Machine-learning estimates, not calculations

Compound & Space group & Case & Theory & Result \\
\hline
HfSiO4 & I41/amd & Si monovacancy as a nearest neighbour of As on the Si sublattice & estimated HSE06 & stabilization energy of the pair in As_Si(+1) + v_Si(-1) → As_Si–v_Si(0) 0.44 eV \\
HfO2 & Pca21 & single H interstitial immediately neighbouring one W atom in place of a host Hf atom & estimated HSE06 & binding energy of the complex formed via W_Hf(+2) + H_i(+1) → W_Hf–H_i(+3) -0.07 eV \\
monoclinic ZrO2 & P21/c & first-neighbour pair formed by the Sr_Zr substitutional defect and N at an interstitial site & ML-predicted HSE06 & binding energy (positive if they attract) (Fermi level at mid-gap) 0.96 eV \\
2H-AlN & - & Zr in place of one Al atom paired with a Be atom at an interstitial site & ML-predicted HSE06 & energy lowering upon pairing, Zr_Al(+1) + Be_i(0) → Zr_Al–Be_i(+1) 0.82 eV \\
β-Si3N4 & - & complex of Br substituting for N and Nb in place of one Si atom & ML-estimated HSE06 & complex binding energy with E_F at the conduction band's bottom 0.78 eV \\
θ-Al2O3 & - & Li on Al's site next to interstitial Al & ML-estimated HSE06 & binding energy for Li_Al(-2) + Al_i(+3) → Li_Al–Al_i(+1) 4.44 eV \\
CuAu-I ordered InGaAs2 & P-4m2 & Ca on In's site next to a vacancy of In, an ordered alloy & ML-estimated HSE06 & energy released by the reaction Ca_In(-1) + v_In(-1) → Ca_In–v_In(-2) 0.03 eV \\
wurtzite BeO & - & Te on the O site next to Te in place of one O atom & ML-HSE06 & neutral-state association energy 0.59 eV \\
zinc-blende AlAs & - & single Sn atom replacing Al next to the Be_i defect & ML-HSE06 & binding energy (positive if they attract) (Fermi level at the conduction band's bottom) 0.25 eV \\
bixbyite Y2O3 & - & Be interstitial as a nearest neighbour of one Ca atom in place of a host Y atom & ML-estimated HSE06 & E_B (neutral) 3.67 eV \\
hexagonal La2O3 & - & nearest-neighbour configuration of one C atom in place of a host O atom and substitutional Zn on the La site & estimated HSE06 & E_B (neutral) 3.69 eV \\
α-quartz SiO2 & - & Cu_i-H_i pair & surrogate HSE06 & pair binding energy for a Fermi level at the conduction band's bottom -0.35 eV \\
HfZrO4 & Pc & O interstitial directly beside one Li atom in place of a host Hf atom, an ordered alloy & surrogate HSE06 & binding energy (positive if they attract) (between neutral defects) 1.76 eV \\
α-GaN & - & K_i defect in the first coordination shell of one P atom in place of a host N atom & ML-predicted HSE06 & binding energy (positive if they attract) (Fermi level at the valence band's top) 0.02 eV \\
germanium & - & In_Ge-Fe_i pair & surrogate HSE06 & E_B (neutral) 0.93 eV \\
silicon & - & Ge substituting for Si with Pd substituting for Si as its nearest neighbour & surrogate HSE06 & binding energy (attraction positive) for Ge_Si(0) + Pd_Si(+1) → Ge_Si–Pd_Si(+1) 0.07 eV \\
beta-Ga2O3 & C2/m & complex of a Ti_Ga substitution and a Ga atom at an interstitial site & ML-predicted HSE06 & energy released by the reaction Ti_Ga(0) + Ga_i(+3) → Ti_Ga–Ga_i(+3) 0.41 eV \\
crystalline InGaZnO4, with Ga and Zn ordered in rows & - & Hf in place of one Ga atom next to a F_i interstitial & ML-estimated HSE06 & binding energy (positive if they attract) (Hf_Ga(+1) + F_i(-1) → Hf_Ga–F_i(0)) 0.78 eV \\
wurtzite ZnO & P63mc & Cl on O's site next to Si on Zn's site & surrogate HSE06 & binding energy evaluated at the conduction band's bottom -1.72 eV \\
ceria (CeO2) & Fm-3m & nearest-neighbour pair of W at a site normally held by Ce and F at a site normally held by O & ML-predicted HSE06 & complex binding energy, F_O(+1) + W_Ce(-1) → F_O–W_Ce(0) 0.33 eV \\
bixbyite In2O3 & Ia-3 & Ti atom occupying an In site beside Lu replacing an In atom & ML-estimated HSE06 & binding energy (attraction positive) for Lu_In(0) + Ti_In(+1) → Lu_In–Ti_In(+1) 0.07 eV \\
rutile GeO2 & P42/mnm & Fe at a site normally held by Ge next to the Fe_Ge substitutional defect & surrogate HSE06 & binding energy (positive if they attract) (Fe_Ge(0) + Fe_Ge(0) → Fe_Ge–Fe_Ge(0)) 0.62 eV \\
zinc-blende InP & - & single Cr interstitial and a single Al atom replacing In side by side & ML-predicted HSE06 & binding energy (positive if they attract) (Al_In(0) + Cr_i(+2) → Al_In–Cr_i(+2)) 0.11 eV \\
2H-WSe2 & P63/mmc & complex of Mo occupying one W site and Ti occupying one W site at nearest-neighbour separation & ML-predicted HSE06 & binding energy (positive if they attract) (Mo_W(0) + Ti_W(0) → Mo_W–Ti_W(0)) -0.09 eV \\
fluorite CaF2 & - & Mn on Ca's site next to Ti on Ca's site & estimated HSE06 & binding energy of the complex formed via Mn_Ca(+2) + Ti_Ca(+2) → Mn_Ca–Ti_Ca(+4) -1.12 eV \\
zinc-blende GaP & F-43m & Be on Ga's site next to Nb on Ga's site & ML-estimated HSE06 & binding energy for E_F pinned at mid-gap 0.37 eV \\
4H-SiC & - & F atom at an interstitial site beside a B_Si substitution & surrogate HSE06 & stabilization energy of the pair in B_Si(-1) + F_i(+1) → B_Si–F_i(0) 1.92 eV \\
SiGe, ordered as zinc blende (the real alloy is random) & - & missing silicon atom next to a nitrogen atom at an interstitial site & estimated HSE06 & complex binding energy with E_F at the conduction band's bottom 1.05 eV \\
rhombohedral LaAlO3 & - & C substituting for La paired with an empty Al lattice site at nearest-neighbour distance & surrogate HSE06 & binding energy of the -4 complex 0.25 eV \\
bulk 2H-MoS2 & - & nearest-neighbor pair of O at a S site and a Ca atom occupying a Mo site & ML-HSE06 & stabilization energy of the pair in Ca_Mo(0) + O_S(0) → Ca_Mo–O_S(0) 1.05 eV \\
tetragonal SrTiO3 & - & B on Sr's site next to S on O's site & ML-estimated HSE06 & binding energy for all-neutral constituents 0.82 eV \\
MgO & Fm-3m & In substituting for Mg next to substitutional Se on the O site & ML-HSE06 & binding energy of the -1 complex 0.5 eV \\